Surrogate-model predictions

zinc-blende GaAs, interstitial vanadium paired with N at the As position / ML-HSE / complex binding energy for neutral pair from neutral constituents (energy released on pairing) 0.5 eV
wurtzite GaN, Cd_Ga-N_i complex / ML-HSE06 / fixed-charge binding energy (q = -1) 0.18 eV
wurtzite AlN (space group P63mc), nearest-neighbour pair of one Co atom in an interstitial position and a single Na atom replacing Al / ML-estimated HSE06 / fixed-charge binding energy (q = +1) 2.46 eV
4H-SiC, interstitial N atom and the Li_i defect on neighbouring sites / ML-HSE06 / complex binding energy, Li_i(+1) + N_i(+1) → Li_i–N_i(+2) 0.34 eV
BN (space group F-43m), As_B-C_N pair / surrogate HSE06 (remark: shallow levels aren't counted) / +1/0 level below the conduction band minimum 1.11 eV
rhombohedral perovskite LaAlO3, Na at a site normally held by La paired with a single Cd atom replacing La at nearest-neighbour distance / ML-predicted HSE06 (remark: shallow levels aren't counted) / transition level above valence band (+1/0) 0.3 eV
diamond (C), N atom at an interstitial site next to a N atom at an interstitial site / surrogate HSE06 / neutral-state association energy 4.15 eV
α-Al2O3 (space group R-3c), complex of an extra, interstitial Cr atom and a H interstitial / ML-HSE06 / binding energy for all-neutral constituents 2.28 eV
HfZrO4 (space group Pc), nearest-neighbour configuration of Li at an interstitial site and Ga occupying one Zr site, an ordered alloy / ML-predicted HSE06 (remark: shallow levels aren't counted) / 0/-2 level, VBM-referenced 5.14 eV
monoclinic HfO2, Re_Hf-Mn_i pair / ML-estimated HSE06 (remark: shallow levels aren't counted) / thermodynamic +4/+3 level above the valence band 2.04 eV
c-silicon, substitutional Ta paired with an interstitial vanadium atom / ML-predicted HSE06 hybrid DFT (remark: shallow levels aren't counted) / (0/+) CTL below the CBM 0.36 eV
wurtzite ZnO, complex of a Se_O substitution and Ti in place of one Zn atom / ML-predicted HSE06 / complex binding energy, Se_O(0) + Ti_Zn(+2) → Se_O–Ti_Zn(+2) -0.02 eV